Ce2NCl3 (Ibam) by ML-r2SCAN+U+rVV10 → density of states effective mass of holes 23.3 m0
LiNiCl₄ (P1̄) by ML-r2SCAN+U+rVV10 → density of states effective mass of holes 4.6 m0
SnGe2Te2O10 (Cmcm) by ML-r2SCAN+rVV10 → density of states effective mass of holes 3.66 m0
C₄H₁₄S₄N₂Si (P2₁/c) by ML-r2SCAN+rVV10 → density of states effective mass of holes 9.6 m0
BaWO₃ (P1̄) by ML-r2SCAN+U → density of states effective mass of holes 4.1 m0
LaCrO₄Cl (C2/m) by ML-r²SCAN → density of states effective mass of holes 6.1 m0
Rb₃TaO₄ (I4̄3m) by ML-r2SCAN+rVV10 → density of states effective mass of holes 17.2 m0
Ba₃Bi(BO₃)₃ (R3̄) by ML-r²SCAN → density of states effective mass of holes 8.9 m0
Ca₂Ir₃O₈ (P1̄) by ML-r2SCAN+U → density of states effective mass of holes 6.8 m0
NaAg₂UCl₆ (R3̄) by ML-r2SCAN+rVV10 → density of states effective mass of holes 25.1 m0
BaCu₆O₄ (Pnna) by ML-r2SCAN+U → density of states effective mass of holes 5.7 m0
TbBiSnO6 (P-31c) by ML-r²SCAN → density of states effective mass of holes 12.6 m0
SrCa₃Mn₄F₁₆ (I4/mcm) by ML-r2SCAN+U → density of states effective mass of holes 13.8 m0
LiTlSF₆ (P3̄1c) by ML-r²SCAN → density of states effective mass of holes 1.74 m0
Ni6H14N8O2 (C2/c) by ML-r2SCAN+rVV10 → density of states effective mass of holes 5.1 m0
Na₃Mg₂NbO₆ (P3̄) by ML-r²SCAN → density of states effective mass of holes 11.6 m0
Sr8Sb5Br (I-4) by ML-r2SCAN+rVV10 → density of states effective mass of holes 0.94 m0
Mg₂TaFeSe₃S₃ (P2₁/m) by ML-r2SCAN+U → density of states effective mass of holes 2.25 m0
K₃Zn₂SbO₆ (C2/m) by ML-r²SCAN → density of states effective mass of holes 9.5 m0
B₄H₁₀Cl₄O₂Hf (Cc) by ML-r2SCAN+rVV10 → density of states effective mass of holes 9.0 m0
C₁₄H₈MgF₄N₄O₄ (P1̄) by ML-r2SCAN+rVV10 → density of states effective mass of holes 11.3 m0
RbNaAu₂S₂ (Cm) by ML-r2SCAN+rVV10 → density of states effective mass of holes 1.42 m0
K₂TeSe₂ (Immm) by ML-r2SCAN+rVV10 → density of states effective mass of holes 3.07 m0
Sc₂OF₃ (C2/m) by ML-r2SCAN+rVV10 → density of states effective mass of holes 11.6 m0
Cs₅SnAs₂P (P2₁/c) by ML-r2SCAN+rVV10 → density of states effective mass of holes 4.5 m0
V2BrC3 (C2/m) by ML-r2SCAN+U+rVV10 → density of states effective mass of holes 4.0 m0
Cu2Si2S5 (Cmc21) by ML-r2SCAN+rVV10 → density of states effective mass of holes 2.22 m0
Si₁₃H₁₀F₃NO₂ (P1̄) by ML-r2SCAN+rVV10 → density of states effective mass of holes 3.41 m0
La₂MoSiO₈ (Pnma) by ML-r²SCAN → density of states effective mass of holes 7.0 m0
B₂Se₃ (P2₁/c) by ML-r2SCAN+rVV10 → density of states effective mass of holes 2.83 m0
Ca3Ti2O7 (Fmm2) by ML-r²SCAN → density of states effective mass of holes 4.7 m0
C₁₁Au₁₁IN₂O₂ (P1̄) by ML-r2SCAN+rVV10 → density of states effective mass of holes 1.88 m0